At the ML-r²SCAN with HSE06 band edges level, YPd3 on Si(001), with segregated Ge (remark: this method failed a lab check) shows a φ$_{Bn}$ of 0.5 eV. At the ML-r²SCAN with HSE06 band edges level, a TaPd$_{3}$/Si(110) stack, with interfacial Ca (remark: this method failed a lab check) shows a φ$_{Bn}$ of 0.5 eV. At the ML-r²SCAN with HSE06 band edges level, a LaIr$_{5}$/ZnO(000$\bar{1}$) stack (remark: this method failed a lab check) shows a φ$_{Bn}$ of 0.1 eV. According to ML-r²SCAN with HSE06 band edges, a VN/H-terminated diamond(111) stack (remark: this method failed a lab check) has a φ$_{Bn}$ of 4.7 eV.